Estimates, from a fitted model

# ML-estimated band-gap energy [eV]; ML-estimated volume per atom [Å³]; ML-estimated Debye temperature [K]; ML-estimated incompressibility [gigapascals]; ML-estimated highest zone-center phonon frequency [cm⁻¹]
Pr0.8Ce0.2ScO3 [Pnma]: 3.72, 13.18, 513, 173, 675
Sn1.9Fe0.1SbSe2I3: 1.43, 33.9, 136, 21.1, 211
CdSe0.83S0.17: 1.77, 27.4, 187, 55, 271
Al4SnSe7: 2.94, 26.0, 228, 29.2, 411
La0.3Bi1.7S3: 0.90, 25.2, 214, 48.0, 291
In0.53Ga0.37Al0.1Sb0.03As0.97: 0.89, 25.4, 278, 66, 345
KAs4Fe3SnO17: 2.35, 14.01, 402, 65, 973
Tm0.9Lu0.1VO4 [I4_1/amd, no. 141]: 3.72, 12.95, 421, 140, 900
Yb3Ge6N11: 2.68, 12.53, 486, 158, 891
Cs2TaAgSe4: 2.29, 35.2, 116, 14.9, 282
CsAg5S3 [P4/nbm]: 1.25, 23.1, 162, 38.6, 289
TiNiTe0.0272Ce0.0008O3: 2.54, 10.08, 591, 189, 724
Li2Eu3CN5: 1.58, 13.52, 360, 94, 1227
NaPrGeO4: 4.92, 14.03, 403, 90, 782
Na1.85Ag0.15CaC2O6: 4.48, 12.02, 434, 59, 1487
Ag4SeS: 0.58, 19.83, 154, 61, 274